Estimated by a model fitted to DFT

## ytterbium(100) on a tungsten carbide (10-10) substrate
surrogate r²SCAN+rVV10 results
work of separation: 2.9 J/m²

## Fm-3m Pb(100) on I4/mcm Ir3Si(001)
surrogate r²SCAN+rVV10 results
work of separation: 2.8 J/m²

## FeNi3(110) on a SrAg5(0001) substrate
surrogate r²SCAN+rVV10 results
work of separation: 2.5 J/m²

## Fm-3m TiN(100) on P21/c Co2Al9(001)
surrogate r²SCAN+rVV10 results
work of separation: 2.6 J/m²

## divanadium carbide (110) on a tetragonal molybdenum dioxide (100) substrate
surrogate r²SCAN+rVV10 results
work of separation: 4 J/m²

## platinum diselenide (0001) on a cobalt distannide (100) substrate
surrogate r²SCAN+rVV10 results
work of separation: 0.6 J/m²

## molybdenum disilicide (101) on a ruthenium aluminide (100) substrate
surrogate r²SCAN+rVV10 results
work of separation: 5.9 J/m²

## niobium phosphide (001) on a CZTS(001) substrate
surrogate r²SCAN+rVV10 results
remark: this method failed a lab check: work of separation
work of separation: 3 J/m²

## Cmcm TaB(010) on I-42m V3S(110)
surrogate r²SCAN+rVV10 results
work of separation: 5.6 J/m²

## C2/m TiO(20-1) on P42/mnm CoGa3(001)
surrogate r²SCAN+rVV10 results
work of separation: 2.3 J/m²

## holmium(0001) on a Ru7B3(0001) substrate
surrogate r²SCAN+rVV10 results
work of separation: 4.7 J/m²

## titanium disilicide (001) (Fddd) on a RbLuO2(10-14) substrate
surrogate r²SCAN+rVV10 results
remark: this method failed a lab check: work of separation
work of separation: 0.8 J/m²

## P63/mmc Tm(0001) on Pm-3m LiTl(111)
surrogate r²SCAN+rVV10 results
work of separation: 2 J/m²

## Cu3Al(100) on a PtCoO2(01-12) substrate
surrogate r²SCAN+rVV10 results
work of separation: 2.4 J/m²

## F-43m GaSb(100) on C2/c Li3TaO4(001)
surrogate r²SCAN+rVV10 results
work of separation: 0.9 J/m²

## P63/m Nb3Se4(10-10) on Fd-3m Ge(110)
surrogate r²SCAN+rVV10 results
remark: this method failed a lab check: work of separation
work of separation: 1.4 J/m²